These calculated values have been blurred a little, so none is exact.

For sulfur replacing silicon at site 2 (surrounded by 2 Ti and 3 Si) in atomic plane 1 of sample 13 of an amorphous Ti$_{0.50}$Si$_{0.50}$ contact on silicon, we find the approximate r2SCAN (Ansatz, on VASP's structure, force limit: 0.01) segregation energy from the bulk to be about -1.54 eV.
[approximate HSE06+SOC] The segregation energy from the bulk for the tin impurity occupying silicon site 2 in plane 3, surrounded by 4 Si, at an amorphous Mo$_{0.33}$Si$_{0.67}$ contact on silicon (sample 2) is about 0.1 eV.
If you need the segregation energy from the bulk for a substitutional indium impurity at the a-Ti$_{0.33}$(Si,Ge)0.67-on-Si$_{0.5}$Ge$_{0.5}$ contact (sample 4, atomic plane 3, Si site 1, first shell of 3 Ge and 1 Si), approximate HSE06+SOC gives about -0.70 eV.
Entry for tin incorporated in the film on the silicon site surrounded by 7 titanium and 3 silicon atoms (site 4) in sample 3 of silicon contacted with amorphous Ti$_{0.50}$Si$_{0.50}$: approximate r2SCAN (Ansatz, unrelaxed) segregation energy from the bulk = about 1.37 eV.
Going by approximate r2SCAN (VASP, relaxed), the segregation energy from the bulk for Sb for Si in plane 4 (site 3, with 4 Si as neighbours) at a contact of amorphous Ti0.50Si0.50 on Si, sample 7 should be -0.5 eV.
Our approximate r2SCAN (VASP, relaxed, cutoff ev: 450, datasets: semicore) estimate of the segregation energy from the bulk for the arsenic impurity occupying silicon site 1 in plane 2, surrounded by 4 Si, at an amorphous Ti$_{0.50}$Si$_{0.50}$ contact on silicon (sample 1) is about -0.66 eV.
With the approximate HSE06+SOC functional, the segregation energy from the bulk for boron replacing silicon at site 2 (surrounded by 1 Hf and 3 Si) in atomic plane 1 of sample 4 of an amorphous Hf$_{0.50}$Si$_{0.50}$ contact on silicon works out to -0.83 eV.
The segregation energy from the bulk for the indium impurity occupying silicon site 4 in plane 4, surrounded by 4 Si, at an amorphous Ti$_{0.50}$Si$_{0.50}$ contact on silicon (sample 3), according to approximate HSE06+SOC, is -1.20 eV.
We report the approximate r2SCAN (Ansatz, on VASP's structure) segregation energy from the bulk for a substitutional boron impurity at the a-Ti$_{0.33}$(Si,Ge)0.67-on-Si$_{0.5}$Ge$_{0.5}$ contact (sample 2, atomic plane 2, Si site 1, first shell of 2 Ge and 2 Si) as 0.04 eV.
